ML-r²SCAN gives Sr solute in Rh at 700 K a ΔG_seg (bulk → GB) of -1.82 eV.

ML-r²SCAN predicts that Zr solute in Rh at 450 K has a ΔG_seg (bulk → GB) of -0.59 eV.

ML-r²SCAN gives Be solute in Co at 550 K a ΔG_seg (bulk → GB) of -0.32 eV.

ML-r²SCAN gives Fe solute in Al at 800 K a ΔG_seg (bulk → GB) of -0.35 eV.